Surrogate-model predictions

## film of monoclinic TaAs2 (20-1) on β-CdUO4 (010)
ML-estimated r²SCAN+rVV10 results
remark: this method failed a lab check: work of separation
work of separation: 1.24 J m-2

## film of α-SnWO4 (010) on orthorhombic FeP2 (010)
ML-estimated r²SCAN+rVV10 results
work of separation: 0.81 J m-2

## film of L12 NbIr3 (110) on tetragonal Hf2Ge (112)
ML-estimated r²SCAN+rVV10 results
work of separation: 5.03 J m-2

## Pm-3m ScPt(110) on Pnnm CuSe2(001)
ML-estimated r²SCAN+rVV10 results
work of separation: 2.55 J m-2

## Sr (001)/LaGaO3 (100)
ML-estimated r²SCAN+rVV10 results
remark: this method failed a lab check: a work of adhesion's change between two substrates
work of separation: 1.57 J m-2

## film of β′-TaRu (101) on tetragonal ZrAl3 (101)
ML-estimated r²SCAN+rVV10 results
work of separation: 3.64 J m-2

## film of hexagonal Ti (10-10) on γ-Bi2MoO6 (120)
ML-estimated r²SCAN+rVV10 results
remark: this method failed a lab check: work of separation
work of separation: 4.14 J m-2

## film of orthorhombic AuSn4 (010) on orthorhombic SrNbO3 (010)
ML-estimated r²SCAN+rVV10 results
work of separation: 1.17 J m-2

## film of cubic Ba2MgWO6 (100) on orthorhombic CsPbBr3 (010)
ML-estimated r²SCAN+rVV10 results
work of separation: 0.95 J m-2

## film of cubic RuAl (111) on tetragonal ZrH2 (101)
ML-estimated r²SCAN+rVV10 results
work of separation: 3.46 J m-2

## film of orthorhombic Zr3AlN (001) on orthorhombic TiSi (001)
ML-estimated r²SCAN+rVV10 results
work of separation: 2.94 J m-2

## Im-3m Mo(100) on Pm-3m RbCaF3(110)
ML-estimated r²SCAN+rVV10 results
remark: this method failed a lab check: work of separation
work of separation: 0.93 J m-2

## Pt (001)/Al-terminated Ti2AlC (0001)
ML-estimated r²SCAN+rVV10 results
remark: this method has passed no lab check, and failed one on pairs that react
work of separation: 5.72 J m-2

## film of trigonal Sm2O2S (0001) on hexagonal ScAl3C3 (0001)
ML-estimated r²SCAN+rVV10 results
work of separation: 1.47 J m-2

## film of tetragonal Y2BiO2 (101) on trigonal BaMg2Bi2 (10-11)
ML-estimated r²SCAN+rVV10 results
remark: this method failed a lab check: work of separation
work of separation: 0.76 J m-2

## Fm-3m ScS(100) on I4/mmm Y2BiO2(103)
ML-estimated r²SCAN+rVV10 results
work of separation: 1.04 J m-2

## film of cubic Cs2SnCl6 (110) on rhombohedral RbDyS2 (0001)
ML-estimated r²SCAN+rVV10 results
work of separation: 0.24 J m-2

## film of cubic V3Sb (110) on cubic Na2Se (110)
ML-estimated r²SCAN+rVV10 results
remark: this method failed a lab check: work of separation
work of separation: 1.52 J m-2

## film of orthorhombic AlTaO4 (010) on cubic Rb2O (110)
ML-estimated r²SCAN+rVV10 results
work of separation: 1.55 J m-2

## film of orthorhombic FeAl3Si2 (001) on cubic Cu3Au (100)
ML-estimated r²SCAN+rVV10 results
work of separation: 3.42 J m-2

## Pm-3m PdCu3(100) on Pm-3m BaSnO3(100)
ML-estimated r²SCAN+rVV10 results
remark: this method failed a lab check: work of separation
work of separation: 1.9 J m-2

## film of orthorhombic Cu3Sn (001) on hexagonal PtSn (10-10)
ML-estimated r²SCAN+rVV10 results
work of separation: 2.24 J m-2

## P63/mmc Ru(0001) on P42/mnm MgH2(101)
ML-estimated r²SCAN+rVV10 results
remark: this method failed a lab check: work of separation
work of separation: 2.39 J m-2

## film of CsCl-type TmTl (111) on cubic GaSb (111)B
ML-estimated r²SCAN+rVV10 results
remark: this method failed a lab check: work of separation
work of separation: 2.12 J m-2

## film of cubic Ca (110) on aragonite-type NdBO3 (011)
ML-estimated r²SCAN+rVV10 results
remark: this method failed a lab check: work of separation
work of separation: 1.43 J m-2

## film of cubic TaC (100) on B2 ErMg (110)
ML-estimated r²SCAN+rVV10 results
work of separation: 2.68 J m-2

## I41/amd Mo2N(001) on I4/mmm Sr2TiO4(001)
ML-estimated r²SCAN+rVV10 results
remark: this method failed a lab check: work of separation
work of separation: 1.14 J m-2

## Pm-3m ZrRh3(111) on Fm-3m Al(100)
ML-estimated r²SCAN+rVV10 results
work of separation: 4.42 J m-2

## I4/mcm Pt3Ge(101) on C2/m Pt3Si(11-1)
ML-estimated r²SCAN+rVV10 results
work of separation: 3.52 J m-2

## film of tetragonal AgLaOS (001) on rhombohedral InGaZnO4 (11-20)
ML-estimated r²SCAN+rVV10 results
work of separation: 1.1 J m-2

## film of fcc Ag (111) on cubic TiW (110) [bcc (110)]
ML-estimated r²SCAN+rVV10 results
work of separation: 2.92 J m-2

## Fm-3m Pt(111) on F-43m ZnSe(111)B
ML-estimated r²SCAN+rVV10 results
remark: this method failed a lab check: work of separation
work of separation: 1.44 J m-2